## amorphous Te49Ge11Se40
ML-r2SCAN with HSE06's shift results
remark: a learned potential made the glass; this method failed a lab check
estimated Tauc gap: 0.85 eV

## junction between InxGa1−xP (x = 0.4375) and InxAl1−xP (x = 0.1875), (001) orientation, at the in-plane lattice constant of GaAs
ML-HSE06 + SOC results
remark: this method failed a lab check
electron barrier from the first layer into the second: -0.31 eV